Machine-learning estimates, not calculations

According to surrogate HSE06, the C_i-Mn_i complex in C (Fd-3m) has a binding energy (positive if they attract) (C_i(0) + Mn_i(+2) → C_i–Mn_i(+2)) of 3.57 eV.
According to ML-HSE06, W on the Hf site next to W substituting for Hf in monoclinic HfO2 has a binding energy (Fermi level at mid-gap) of 0.09 eV.
According to estimated HSE06, the nearest-neighbour configuration of Ca occupying one Ga site and Na on the Ga sublattice in zinc-blende GaAs (F-43m) has a pair binding energy at total charge 0 of 0.39 eV.